Machine-learning estimates, not calculations

Crystal	Symmetry	System	Theory	Remark	Result
HfO2	-	interstitially diffusing P with charge +1, polar orthorhombic	estimated HSE06	-	migration energy 1.11 eV
bulk hexagonal BN	-	one N atom in place of a host B atom next to W substituting for B	ML-HSE06	shallow levels aren't counted	(+1/0) level measured from the valence band maximum 3.27 eV
HfZrO4	Pc	Li-on-Zr substitution next to Lu substituting for Zr, an ordered alloy	ML-HSE06	shallow levels aren't counted	position of the +1/0 level above the VBM 0.56 eV
zinc-blende GaAs	-	Si on the Ga site next to a Be interstitial	ML-estimated HSE06	-	binding energy of the pair in charge state +3 -0.71 eV
Si-I	-	complex of interstitial Cu and interstitial Fe	surrogate HSE06	shallow levels aren't counted	transition level below conduction band (+1/0) 0.22 eV
zinc-blende InP	F-43m	single Fe interstitial immediately neighbouring substitutional Cd on the In site	surrogate HSE06	shallow levels aren't counted	+1/0 level relative to the VBM 0.58 eV
CdTe	-	Cu interstitial with charge +2, zinc-blende	ML-r2SCAN	-	activation energy for migration 0.45 eV
rutile SnO2	-	Si on O's site next to Y on Sn's site	ML-estimated HSE06	-	complex binding energy for total charge 0 1.02 eV
SiC	-	vacancy-assisted Zn on C sites (with V_C) carrying total charge -1, 4H	estimated HSE06	-	migration barrier 3.81 eV
β-Si3N4	-	vacancy of N next to a vacancy of Si	ML-estimated HSE06	-	fixed-charge binding energy (q = +2) 3.88 eV
cubic BAs	F-43m	Ba on the B site next to substitutional S on the As sublattice	ML-predicted HSE06	-	binding energy (positive if they attract) (Ba_B(-1) + S_As(+1) → Ba_B–S_As(0)) 1.65 eV
wurtzite GaN	P63mc	Ga monovacancy as a nearest neighbour of a vacant Ga site	ML-HSE06	shallow levels aren't counted	+2/+1 transition level relative to the CBM (downward) 2.85 eV
monoclinic ZrO2	-	V_O-Co_i complex	estimated HSE06	-	fixed-charge binding energy for v_O(0) + Co_i(-1) → v_O–Co_i(-1) 1.19 eV
hafnon, HfSiO4	-	Si vacancy adjacent to C occupying one O site	ML-HSE06	-	pair binding energy (C_O(+1) + v_Si(-3) → C_O–v_Si(-2)) 5.2 eV
cubic zinc sulfide	-	interstitial vanadium adjacent to a Zn monovacancy	ML-HSE06	shallow levels aren't counted	acceptor level (1-/0) above Ev 2.4 eV
wurtzite ZnO	-	substitutional As on the O sublattice next to interstitial Zn	estimated HSE06	shallow levels aren't counted	ε(+3/+2) referenced to the valence band edge 0.02 eV